# Learned estimates of DFT results for materials that may not exist

amorphous Si83Ti10Mg7 oxynitride with 36% N
functional: ML-r²SCAN
remark: a learned potential made the glass
predicted electronic band gap taking tail states into account: 2.03 eV

BaSrTiSe2O2 [P-1, #2]
functional: ML-r2SCAN+U
conduction-band effective mass: 2.45 m_e